A fitted model's guesses for real and hypothetical materials (not calculations)

compound & symmetry & method & remark & result \\
\hline
hexagonal SrAuTi$_{2}$ & P$\bar{6}$m2 & ML-r²SCAN+rVV10 & - & estimated E$_{gap}$ 0.00 eV \\
triclinic RbLuZn$_{2}$WO$_{7}$ & P1 & ML-HSE06 & - & estimated E$_{gap}$ 4.16 eV \\
orthorhombic Zr$_{2}$IrCu & Pmc2$_{1}$ & ML-r2SCAN & - & plasma energy 2.76 eV \\
amorphous gallium-arsenic-tellurium (10 at.% Ga, 30 at.% As and 60 at.% Te) & - & an ML model of a learned potential & - & specific mass 5.36 g/cm^3 \\
Lu6RhN4 & I4/mmm & ML-r2SCAN & - & E$_{form}$ -1.66 eV per atom \\
Zn32O15Se16S & I-4 & ML-r²SCAN0 & without LO-TO splitting & top zone-centre optical mode 528 1/cm \\
amorphous SiO$_{2}$/HfO$_{2}$ stack with an oxide layer whose cations are 75% boron and 25% gallium & - & ML-r2SCAN & a learned potential made the glass; this method failed a lab check; the HfO2 is largely crystalline & threshold voltage shift ΔV$_{th}$ -0.067 V \\
Ca$_{2}$Si(011)/Sr$_{2}$Si(001) heterointerface & - & ML-r²SCAN+rVV10 with HSE06 band edges & - & valence band offset E$_{v}$(Ca$_{2}$Si) − E$_{v}$(Sr$_{2}$Si) 0.19 eV \\
NiCoAlO4 & P4122 & ML-r²SCAN+U+rVV10 & - & G 106 GPa \\
C2/m SrBi2O4(100) on Fd-3m ZnAl2O4(100), fit 2 & - & ML-r²SCAN+rVV10 with HSE06 band edges & - & valence band offset E$_{v}$(SrBi$_{2}$O$_{4}$) − E$_{v}$(ZnAl$_{2}$O$_{4}$) 1.96 eV \\
BGaO$_{3}$ in contact with Si & - & ML-r²SCAN with hybrid band edges & a learned potential made the glass; this method failed a lab check & conduction band offset E$_{c}$(BGaO$_{3}$) − E$_{c}$(Si) 0.86 eV \\
NiSi$_{2}$(111) contact to monolayer WSe$_{2}$ & - & ML-r²SCAN+rVV10 with HSE06 band edges & this method failed a lab check & Schottky barrier Φ$_{n}$ 0.94 eV \\